Surrogate-model predictions

According to ML-estimated r²SCAN+rVV10, RuP2(101) (Pnnm) with a Mo2N(001) (I41/amd) overlayer (remark: this method failed a lab check: work of separation) has an ideal work of separation of 3.1 J m-2.
According to ML-estimated r²SCAN+rVV10, a CuAu(101)/Y2Si2O7(111) (thortveitite type) stack (remark: this method failed a lab check: a work of adhesion's change between two substrates) has an ideal work of separation of 0.7 J m-2.